Calculated results with some random noise added

Within approximate r2SCAN, migration of interstitial Sn in In2O3 [Ia-3] (bixbyite, charge +4) (remark: In r2SCAN a form with the displaced host atom further from the guest, or the host further rearranged, lies up to 0.9 eV below the lowest compact form; The r2SCAN search in 320 sites also met a path whose top is at only about 1.4 eV; The lowest form's or the saddle's largest moves, in the smaller cell and then in HSE06, add up to over 0.8 Å, so HSE06's value is less sure) is found to have a migration barrier (in all three dimensions) of 2.04 eV.